Learned estimates of DFT results (not simulated directly):

monoclinic Ni3Na2O5 (C2/m, no. 12) was studied in ML-HSE06, where its predicted band gap equals 1.63 eV.

SnBiF6 (C2/m) was studied in ML-HSE06+D3, where its predicted band gap equals 2.05 eV.

trigonal ordered AlGeSnSb0.2P0.8 (P32, no. 145) was studied in ML-DD-RSH-CAM with spin-orbit coupling, where its predicted band gap equals 0.86 eV.

NaYMo2O8 (I-4m2) was studied in ML-HSE06, where its predicted band gap equals 4.90 eV.

Within ML-HSE06, monoclinic PdBF5 (C2/c, no. 15) is found to have a predicted band gap of 3.33 eV.

orthorhombic Al6Ga2Ru7Li2Na2 (Cmcm, no. 63) was studied in ML-HSE06, where its predicted band gap equals 0.00 eV.

Within ML-HSE06, monoclinic Cr3Nb2O14 (C2, no. 5) is found to have a predicted band gap of 3.07 eV.

Ba4CuSnO6 (Pbcm) was studied in ML-HSE06, where its predicted band gap equals 2.44 eV.